Neither calculated nor measured, every value below is a machine-learned model's estimate of what the named method would find. Some random noise has been added.

Here the relaxed film-substrate work of separation for Cu(111) on NiGe(111) with N at an areal density of 11.0 nm^-2 where the two meet (remark: this method has passed no lab check, and failed one on pairs that react) is given by ML-estimated r2SCAN+rVV10 as 1.3 J m-2.
For Ag(111) in contact with B-terminated TiB₂(0001) across an interface containing 10.8 S atoms per square nanometre (remark: this method has passed no lab check, and failed one on pairs that react), ML-estimated r2SCAN+rVV10 gives the work of separation as 0.83 J m-2.
The predicted relaxed interfacial work of separation for corundum-type In₂O₃(0001) covered first with 1.1e15 C atoms per square centimetre and then with Ir(111) (remark: this method failed a lab check: a work of adhesion's change between two substrates), using ML-estimated r2SCAN+rVV10, is 1.82 J m-2.
In the case of an interface holding H at a dose of 5.9e14 cm^-2 between K(110) and TiC(110) (remark: this method has passed no lab check, and failed one on pairs that react), the relaxed separation work (lower of the values for leaving the impurity on the film or on the substrate) from ML-estimated r2SCAN+rVV10 is 0.91 J m-2.
